Estimates, from a fitted model

For each compound: ML-estimated high-frequency relative permittivity; ML-estimated Debye temperature Θ_D [kelvins]; ML-estimated formation enthalpy [eV/atom]; ML-estimated bulk modulus [GPa]
SnP<sub>2</sub>Se<sub>6</sub>, 8.6 172 -0.21 25.6
Al<sub>0.91</sub>In<sub>0.09</sub>N, 4.32 832 -1.48 195
Ag<sub>0.85</sub>Rb<sub>0.15</sub>Cl, 3.49 142 -0.88 30.5
Cs4ZnSi3As6, 6.3 169 -0.53 21.9
Ba2Ca(ClO)2, 3.34 270 -3.10 52
Ga<sub>2</sub>GeTe<sub>4</sub> [R-3m], 14.1 183 -0.38 28.6
Sr<sub>5</sub>Ce<sub>2</sub>O<sub>9</sub>, 3.86 387 -3.38 92
PdAgF<sub>3</sub>, 3.68 216 -1.39 73
NaMg<sub>2</sub>TaTi<sub>2</sub>O<sub>9</sub>, 4.18 570 -3.11 143
Cr<sub>2</sub>ZnTe<sub>4</sub>, 10.6 216 -0.47 57
Cs<sub>3</sub>DyP<sub>2</sub>, 5.8 132 -0.79 19.0
FeHf<sub>4</sub>(VO<sub>4</sub>)<sub>6</sub>, 3.93 388 -2.80 88
In2H3F9, 2.00 274 -2.30 19.4
Li<sub>4</sub>Ge<sub>2</sub>S<sub>5</sub>, 4.75 330 -1.06 35.2
CuGa<sub>0.25</sub>In<sub>0.75</sub>Te<sub>2</sub>, 9.7 201 -0.34 44.4
CsRu<sub>3</sub>Br<sub>10</sub>, 5.3 130 -0.70 14.8